* NbCrO4 in Cmmm: ML-r2SCAN+U vibrational contribution to the free energy at 50 K 73.4 meV per atom
* KCr2F12 in P-1: ML-r2SCAN+U vibrational contribution to the free energy at 50 K 58.7 meV per atom
* BiOBr in P4/nmm: ML-r2SCAN+rVV10 vibrational contribution to the free energy at 50 K 35.2 meV per atom
* AlLaO3 in P21/c: ML-DFT (r2SCAN) vibrational contribution to the free energy at 50 K 69.8 meV per atom
* RuCoCuO4 in Imma: ML-r2SCAN+U vibrational contribution to the free energy at 50 K 68.7 meV per atom
* WCl5 in C2/c: ML-r2SCAN+U+rVV10 vibrational contribution to the free energy at 50 K 33.8 meV per atom
* NiCdS2 in P-4m2: ML-DFT (r2SCAN) vibrational contribution to the free energy at 50 K 36.1 meV per atom
* GaMnCu2Te4 in I-42m: ML-r2SCAN+rVV10 vibrational contribution to the free energy at 50 K 22.6 meV per atom
* RuCu3TlKF12 in P-1: ML-r2SCAN+U vibrational contribution to the free energy at 50 K 45.4 meV per atom
* Ti4H4ClN2NaO3 in C2/c: ML-r2SCAN+rVV10 vibrational contribution to the free energy at 50 K 121.1 meV per atom
* CuNiO2 in R-3m: ML-r2SCAN+U vibrational contribution to the free energy at 50 K 62.0 meV per atom
* Zn4V3Nb2O15 in P4/nbm: ML-DFT (r2SCAN) vibrational contribution to the free energy at 50 K 67.5 meV per atom
* Ag3Al9Sc3Sb7Te9 in Cm: ML-r2SCAN+rVV10 vibrational contribution to the free energy at 50 K 28.7 meV per atom
* Ni2CoMo in Fm-3m: ML-DFT (r2SCAN) vibrational contribution to the free energy at 50 K 35.6 meV per atom
* HfTeSe4 in P2/m: ML-r2SCAN+rVV10 vibrational contribution to the free energy at 50 K 22.4 meV per atom
* AlBiRaO4 in P212121: ML-DFT (r2SCAN) vibrational contribution to the free energy at 50 K 59.2 meV per atom
* Lu3Sb5O12 in I-43m: ML-DFT (r2SCAN) vibrational contribution to the free energy at 50 K 56.9 meV per atom
* Sc2SbSe in R-3m: ML-r2SCAN+rVV10 vibrational contribution to the free energy at 50 K 28.9 meV per atom
* Mg2CaSb2 in P-3m1: ML-r2SCAN+rVV10 vibrational contribution to the free energy at 50 K 29.0 meV per atom
* Sn3TiRa3K3S14 in P-1: ML-r2SCAN+rVV10 vibrational contribution to the free energy at 50 K 31.4 meV per atom
* CsTePdO3 in P-1: ML-DFT (r2SCAN) vibrational contribution to the free energy at 50 K 50.0 meV per atom
* Ba2Sr2Ca2Sb2PbF8 in P-1: ML-r2SCAN+rVV10 vibrational contribution to the free energy at 50 K 31.9 meV per atom
* SnSrOTe in Pnma: ML-r2SCAN+rVV10 vibrational contribution to the free energy at 50 K 30.5 meV per atom
* alpha-VLi7N4: ML-DFT (r2SCAN) vibrational contribution to the free energy at 50 K 83.6 meV per atom